A fitted model's guesses for real and hypothetical materials:

ML-r2SCAN+rVV10 with HSE06 band edges run on SbCl3 (P63/m), interstitial Sb (remark: further charges may be stable) finished: (+/0) level relative to the valence band maximum = 2.7 eV
ML-hybrid DFT (HSE06) run on o-zirconium(IV) nitride, carbon atom occupying a nitrogen lattice site (remark: further charges may be stable) finished: (+/0) level relative to the valence band maximum = 0.6 eV
ML-hybrid DFT (HSE06) run on LaZnAsO (P4/nmm), chlorine atom occupying an oxygen lattice site (remark: further charges may be stable) finished: (+/0) level relative to the valence band maximum = 1.3 eV
ML-r2SCAN with HSE06 band edges run on YF3 (Pnma), Pt on F's site (remark: further charges may be stable) finished: (+/0) level relative to the valence band maximum = 3.8 eV
ML-hybrid DFT (HSE06) run on GaN (P63mc), Si on N's site (remark: further charges may be stable) finished: (+/0) level relative to the valence band maximum = 1.2 eV
ML-hybrid DFT (HSE06) run on BaHgSe2 (Pmc21), lanthanum atom occupying a barium lattice site (remark: further charges may be stable) finished: (+/0) level relative to the valence band maximum = 1.5 eV
ML-DD-RSH-CAM run on BeH2 (Cmce), H vacancy (remark: further charges may be stable) finished: (+/0) level relative to the valence band maximum = 4.5 eV
ML-DD-RSH-CAM run on alpha-La2W2O9, molybdenum atom occupying a tungsten lattice site (remark: further charges may be stable) finished: (+/0) level relative to the valence band maximum = 1.6 eV
ML-DD-RSH-CAM run on GaAl2P3 (Cc), phosphorus on the gallium site (remark: further charges may be stable) finished: (+/0) level relative to the valence band maximum = 1.6 eV
ML-r2SCAN+rVV10 with HSE06 band edges run on Y2Se5O13 (P-1), oxygen monovacancy (remark: further charges may be stable) finished: (+/0) level relative to the valence band maximum = 2.1 eV
ML-r2SCAN with HSE06 band edges run on IrTaO4 (I41md), tantalum on the iridium site (remark: further charges may be stable) finished: (+/0) level relative to the valence band maximum = 1.8 eV
ML-DD-RSH-CAM run on PdGeSe3 (C2/m), Se on Ge's site (remark: further charges may be stable) finished: (+/0) level relative to the valence band maximum = 0.8 eV
ML-DD-RSH-CAM run on Na2PdO2 (Immm), palladium on the sodium site (remark: further charges may be stable) finished: (+/0) level relative to the valence band maximum = 1.8 eV
ML-r2SCAN with HSE06 band edges run on ordered Ga0.5In0.5P (I-42d), indium interstitial (remark: further charges may be stable) finished: (+/0) level relative to the valence band maximum = 1.9 eV
ML-r2SCAN+rVV10 with HSE06 band edges run on K2AgNbO4 (Fddd), niobium monovacancy (remark: further charges may be stable) finished: (+/0) level relative to the valence band maximum = 1.0 eV
ML-hybrid DFT (HSE06) run on beryllium silicon nitride (I-42d), nitrogen on the silicon site (remark: further charges may be stable) finished: (+/0) level relative to the valence band maximum = 2.7 eV
ML-hybrid DFT (HSE06) run on CsNb3O8 (Cmcm), F on O's site (remark: further charges may be stable) finished: (+/0) level relative to the valence band maximum = 3.8 eV
ML-DD-RSH-CAM run on RuSe2 (Pa-3), O on Se's site (remark: further charges may be stable) finished: (+/0) level relative to the valence band maximum = 0.3 eV
ML-hybrid DFT (HSE06) run on ZrS3 (P21/m), As on S's site (remark: further charges may be stable) finished: (+/0) level relative to the valence band maximum = 1.1 eV
ML-hybrid DFT (HSE06) run on BeS (F-43m), S vacancy (remark: further charges may be stable) finished: (+/0) level relative to the valence band maximum = 2.4 eV
ML-r2SCAN with HSE06 band edges run on Ba2HfGe2O8 (P-1), oxygen monovacancy (remark: further charges may be stable) finished: (+/0) level relative to the valence band maximum = 2.4 eV
ML-r2SCAN with HSE06 band edges run on NdBeB2ON3 (C2/m), boron monovacancy (remark: further charges may be stable; 4f levels left out) finished: (+/0) level relative to the valence band maximum = 1.7 eV
ML-hybrid DFT (HSE06) run on BaSm2PtO5 (P4/mbm), nitrogen atom occupying an oxygen lattice site (remark: further charges may be stable; 4f levels left out) finished: (+/0) level relative to the valence band maximum = 0.9 eV
ML-r2SCAN with HSE06 band edges run on barium trimolybdate (P21/c), chlorine atom occupying an oxygen lattice site (remark: further charges may be stable) finished: (+/0) level relative to the valence band maximum = 3.1 eV
ML-r2SCAN+rVV10 with HSE06 band edges run on RbKThCl6 (P-31c), thorium monovacancy (remark: further charges may be stable) finished: (+/0) level relative to the valence band maximum = 1.8 eV
ML-hybrid DFT (HSE06) run on hafnium oxide (Pnma), niobium atom occupying a hafnium lattice site (remark: further charges may be stable) finished: (+/0) level relative to the valence band maximum = 3.5 eV
ML-DD-RSH-CAM run on Cs4NaLiB2P4 (Pna21), phosphorus monovacancy (remark: further charges may be stable) finished: (+/0) level relative to the valence band maximum = 2.4 eV
ML-hybrid DFT (HSE06) run on B4AsP3 (Pmn21), boron on the phosphorus site (remark: further charges may be stable) finished: (+/0) level relative to the valence band maximum = 0.0 eV
ML-r2SCAN with HSE06 band edges run on CuSi2P3 (Cc), sulfur atom occupying a phosphorus lattice site (remark: further charges may be stable) finished: (+/0) level relative to the valence band maximum = 1.0 eV
ML-hybrid DFT (HSE06) run on SrGeSO6 (P312), sulfur interstitial (remark: further charges may be stable) finished: (+/0) level relative to the valence band maximum = 3.4 eV
ML-hybrid DFT (HSE06) run on hafnium silicate (I41/a), hafnium interstitial (remark: further charges may be stable) finished: (+/0) level relative to the valence band maximum = 5.5 eV
ML-hybrid DFT (HSE06) run on Al4Y6O15 (R3), oxygen interstitial (remark: further charges may be stable) finished: (+/0) level relative to the valence band maximum = 0.7 eV